A fitted model's guesses

Formula  Symmetry  System  Method  Remark  Result
tetragonal Cd₂TeS  I-42d, #122  S antisite on the Cd site (SCd)  ML-r2SCAN+rVV10 with HSE06 band edges  further charges may be stable  transition level above valence band (0/-1) 1.2 eV
non-crystalline La–Mg–O–N (33.6 at.% La, 11.2 at.% Mg, 42.5 at.% O and 12.7 at.% N)  -  -  ML-r2SCAN+rVV10  a learned potential made the glass  formation energy -2.9 eV/atom
amorphous Hf73Si17Mo10 oxide  -  -  ML-r2SCAN+rVV10  a learned potential made the glass  density 7.6 g/cm³
Sr2HoNbO6  Fm-3m  -  ML-r2SCAN+U  4f levels left out  predicted band gap 3.6 eV
monoclinic bismuth arsenate  P2₁/c, #14  temperature: 300  ML-r²SCAN  -  mean lattice thermal conductivity with one isotope of each element at 300 K by the Boltzmann equation in r2SCAN 1.3 W/(m K)
monoclinic ZnScAsTe  Cc, #9  (0 1 0) face  ML-r2SCAN+rVV10  -  ionization potential 5.3 eV
amorphous Si21As9Se70  -  -  ML-r²SCAN  a learned potential made the glass  static dielectric constant 6.7
CdSe/Cd0.375Mg0.625Se on GaSb(001)  -  -  ML-HSE06 with spin–orbit coupling  this method failed a lab check  hole barrier from the first layer into the second 0.4 eV
scandium monosilicide contact on β-Ga₂O₃(-201)  -  -  ML-r2SCAN with HSE06 band edges  this method failed a lab check  electron barrier -0.3 eV
In0.5Al0.5As0.9375P0.0625/In0.25Ga0.75As on InP(001)  -  -  ML-HSE06 with spin–orbit coupling  this method failed a lab check  hole barrier from the first layer into the second -0.4 eV
monoclinic Cu₁₃Ga₂  C2/m, #12  -  ML-r²SCAN  -  plasma frequency 7.6 eV
monoclinic Ba₂AuTaO₆  P2₁/m, #11  -  ML-r²SCAN  -  bulk modulus 102 GPa
tetragonal GaInP₂  P-4m2, #115  (2 1 0) face  ML-r²SCAN  -  surface energy 0.9 J/m²
WNb on amorphous Al2O3  -  -  ML-r²SCAN  a learned potential made the glass  unrelaxed work of separation 2.7 J/m²
bcc titanium  -  Ti vacancy migration, path: the easiest  ML-r2SCAN on a learned potential's paths  -  migration barrier 0.3 eV
La4Sb4MoW3O24  P21/c  -  ML-HSE  -  static dielectric constant 16
non-crystalline Sn–Zr–B–O (23 at.% Sn, 8.1 at.% Zr, 2.7 at.% B and 66.2 at.% O)  -  -  ML-r2SCAN with HSE06's shift  a learned potential made the glass; this method failed a lab check  predicted Tauc gap 3.2 eV
cubic LiLaYNi₂Ge₄  P-43m, #215  (1 1 0) face  an ML model of the study of adsorption in HSE06 (starting from r2SCAN's structures)  -  adsorption energy of H by HSE06 -0.6 eV
PtSeS  P21/m  Gd on Se's site, in the growth that favours it most  ML-r2SCAN+rVV10 with HSE06 band edges  further charges may be stable  formation energy with Fermi level in mid gap 2.5 eV
cubic TlAg₃HfTe₄  P-43m, #215  -  ML-HSE  -  electronic permittivity 6.5
sodium tantalate (120) with a tungsten(110) overlayer  -  -  ML-r2SCAN+rVV10 with HSE06 band edges  -  electron barrier 0.1 eV
Zn2TiO4  Imma  (110) surface, from the bulk band edges  ML-HSE  -  ionization potential 6.8 eV
non-crystalline Si–Zr–B–Ca–O (28.3 at.% Si, 2.7 at.% Zr, 1.7 at.% B, 1.4 at.% Ca and 65.9 at.% O)  -  -  ML-r2SCAN+rVV10  a learned potential made the glass  density 2.4 g/cm³
interface of lanthanum lutetium oxide with potassium tantalate on SrSnO₃(001)  -  -  an ML model of a dielectric-dependent hybrid with spin–orbit coupling  this method failed a lab check  electron barrier from the first layer into the second -3.2 eV
cubic Ga₈SbAs₇  F-43m, #216  interstitial Ga (Gaᵢ) diffusion, ion charge: 3, path: the easiest  ML-HSE06 on a learned potential's paths  -  migration barrier 0.8 eV
tetragonal silver orthosilicate (111)/tetragonal copper aluminum diselenide (101) junction  -  -  ML-r2SCAN+rVV10 with HSE06 band edges  -  valence offset (film less substrate) -0.6 eV
orthorhombic Pt₂Au₃  Pnma, #62  neutral vacancy on the Pt sublattice (VPt), Pt-rich chemical potentials  ML-r²SCAN  -  formation energy 0.4 eV
amorphous Si45P29Mg22Ge4 oxide  -  -  ML-r2SCAN with HSE06's shift  a learned potential made the glass; this method failed a lab check  predicted Tauc gap 6.3 eV
monoclinic ZnBAlGeN₄  Pc, #7  (0 1 0) face  ML-r²SCAN  -  ionization potential 5.5 eV
tungsten in platinum at 450 K  -  -  ML-r²SCAN  -  free energy of segregation to grain boundaries 0.0 eV
monoclinic NaRhSi₂O₆  C2/c, #15  (0 0 1) face  ML-r²SCAN  -  surface energy 1.6 J/m²
interface of In₀.₈₇₅Al₀.₁₂₅As₀.₈₇₅Sb₀.₁₂₅ with In₀.₆₂₅Ga₀.₃₇₅As on In₀.₅₆₂₅Al₀.₄₃₇₅As(001)  -  -  ML-HSE06 with spin–orbit coupling  this method failed a lab check  electron barrier from the first layer into the second -0.1 eV